Approximate values: calculated results with some random noise added.

In the approximate r2SCAN+rVV10 with HSE06 band edges description of Ca4Al6O13 (100)/LuNiSb (100), the valence-band offset (Ca4Al6O13 minus LuNiSb) is -4.27 eV.
Property: Gibbs free energy of grain boundary segregation; system: Ir with Ta in solid solution (650 K); approximate r²SCAN value: about -0.2 eV.
For the Ni3Si/Si (100) contact, with interfacial Er (remark: this method failed its lab check; 4f levels left out), approximate r2SCAN with HSE06 band edges gives the electron barrier height as about -0.12 eV.
Evaluating the (2+/0) level relative to the valence band maximum for the O_{i} defect in A-type lanthana (remark: the host may rearrange around O_i(+2)) with approximate PBE0 gives 1.4 eV.
For a system consisting of the N_{C}–V_{Si} center in zinc-blende silicon carbide, the approximate HSE06 (1+/0) level relative to the valence band maximum is 0.14 eV.
In the approximate HSE06 description of silicon-site vanadium paired with hydrogen at an interstitial site in 4H-silicon carbide (P6_3mc, No. 186), the (1+/0) level relative to the valence band maximum is about 1.0 eV.
Based on approximate r2SCAN with HSE06 band edges, the electron barrier height for the Nb2Se/Si (100) contact (remark: this method failed its lab check) is estimated at 0.60 eV.
Property: upper bound to the energy barrier for migration in three dimensions; system: S_{i} diffusion in lanthana (P-3m1, No. 164, hexagonal, doubly positive); approximate r²SCAN value: 1.17 eV.
When As for Si in plane 2 (site 3, with 1 Ti, 2 Ge and 2 Si as neighbours) at a contact of amorphous Ti0.62(Si,Ge)0.38 on Si0.5Ge0.5, sample 2 is treated with approximate r2SCAN (VASP, unrelaxed, k points: 2), the energy of segregation from the bulk is -0.57 eV.
Using approximate r2SCAN+rVV10 with HSE06 band edges, we find that the conduction-band offset (AlGaAs2 minus Sr2Si) for AlGaAs2 (001) [zincblende (100)]/Sr2Si (001) is about -0.1 eV.
Approximate r2SCAN (VASP, relaxed, spin orbit: False) predicts the electron Schottky barrier shift ΔφBn for Sb for Si in plane 5 (site 1, with 3 Ge and 1 Si as neighbours) at a contact of amorphous Ti0.50(Si,Ge)0.50 on Si0.5Ge0.5, sample 16 to be about -1.03 eV.
System: single-layer MoSSe (Se side down) supported on NiTe2; functional: approximate r2SCAN+rVV10; unrelaxed interfacial cleavage energy: about 0.04 J m⁻².
For Ru migration by the vacancy mechanism in Ni (Fm-3m, fcc, on Ni's site, paired with a vacancy of Ni), the approximate r²SCAN Qd is 2.68 eV.
Density functional theory with approximate HSE06 puts the 2D migration barrier in the (0 0 1) plane for K_{i} diffusion in molybdenum disulphide (P6_3/mmc, No. 194, bulk 2H, singly positive) (remark: r2SCAN's barrier changed by -0.35 eV from the smaller supercell to the larger, so it may not be converged in the cell's size) at 0.85 eV.
